Predictions of a model fitted to DFT for materials that may not exist (not first-principles results):

Compound; Symmetry; Theory; Ionization potential [eV]
(101̄)-oriented Gd₂SiB₂O₈ surface; P2₁/c, #14; ML-DFT (r2SCAN); 6.9